Values estimated by a neural network for materials that may not exist:

We ran ML-r²SCAN on TlBa₂PaO₆ (space group P2₁) and found that its Tr(κL)/3 of the isotopically pure material at room temperature (BTE, r2SCAN functional) is 1.5 W/m-K.